ML-HSE06 + SOC gives In₀.₈₇₅Al₀.₁₂₅As₀.₄₃₇₅Sb₀.₅₆₂₅/AlAs₀.₃₁₂₅Sb₀.₆₈₇₅ (substrate: AlAs₀.₁₂₅Sb₀.₈₇₅(001)) (remark: this method failed a lab check) a band offset VBM(In₀.₈₇₅Al₀.₁₂₅As₀.₄₃₇₅Sb₀.₅₆₂₅) − VBM(AlAs₀.₃₁₂₅Sb₀.₆₈₇₅) of 0.4 eV.
ML-r2SCAN+U gives K₈U₄Ga₃AgCl₂₆ (Pc) an electron band mass of 18 m₀.
ML-r2SCAN gives Sm₂Al₄FeIr (110) (C222₁) an electron work function of 3.3 eV.
ML-r2SCAN predicts that CaRu₂Zn₂C (P4/mmm) has a Drude plasma energy ħΩ_p of 3.5 eV.
ML-rev-vdW-DF2 gives YSb12Te9Se3 (R3m) an E_f of -0.2 eV per atom.
ML-r2SCAN gives Na₃Ag₃As₂ (R-3m) an electron band mass of 0.21 m₀.
ML-HSE06 predicts that Pr6As5Br (C2/m) (remark: 4f levels left out) has a predicted band gap of 0.0 eV.
ML-r2SCAN gives CaGaSi₂As₂Pt₄ (P4₂/nnm) a Drude plasma energy ħΩ_p of 4.0 eV.